Surrogate-model predictions for known or invented materials (not simulated directly):

When H9Ge3As in P-1 is calculated with ML-r2SCAN+rVV10, the energy difference between the first and second conduction bands is 0.2 eV.

When Ba7Bi2Te4 in P1 is calculated with ML-r2SCAN+rVV10, the energy difference between the first and second conduction bands is 0.2 eV.

We ran ML-r2SCAN+rVV10 on Ag2MgP2S6 in C2/c and found that its energy difference between the first and second conduction bands is 0.2 eV.

When Cd2SbI in R-3m is calculated with ML-r2SCAN+rVV10, the energy difference between the first and second conduction bands is 1.6 eV.